Machine-learning estimates, not calculations

| crystal | method | remark | interfacial work of separation [J/m²] |
|---|---|---|---|
| Ti3SiC2(10-12) [P6_3/mmc]/CrO2(100) [P4_2/mnm] | ML-predicted r2SCAN+rVV10 | - | 3.39 |
| Fm-3m Au(100) on P42/mnm TiO2(100) | ML-predicted r2SCAN+rVV10 | this method failed a lab check: work of separation | 0.53 |
| Ir(111) [Fm-3m]/CaAgP(10-10) [P-62m] | ML-predicted r2SCAN+rVV10 | this method failed a lab check: work of separation | 3.27 |
| MgSiN2(100) [Pna2_1]/Te3SeO8(001) [P-1] | ML-predicted r2SCAN+rVV10 | - | 1.14 |